Crystal & Space group & System & Method & Remark & Result \\
\hline
CdZnTe₂ (001)–osmium interface & - & - & ML-r2SCAN meta-GGA & - & interfacial energy σ 2.11 J/m² \\
Al1 Ca1 H6 Na1 & No. 216 & - & ML-HSE06 hybrid DFT & - & predicted energy band gap 3.57 eV \\
interface of GaAs₀.₈₇₅P₀.₁₂₅ with ZnS₀.₃₁₂₅Se₀.₁₂₅Te₀.₅₆₂₅, pseudomorphic on InP(001) & - & - & ML-HSE06 with spin–orbit coupling & this method failed a lab check & CBO (ZnS₀.₃₁₂₅Se₀.₁₂₅Te₀.₅₆₂₅ − GaAs₀.₈₇₅P₀.₁₂₅) 0.61 eV \\
Ta2NbO2 & Cmmm & (021) surface & ML-r2SCAN meta-GGA & - & E_vac − E_F 3.93 eV \\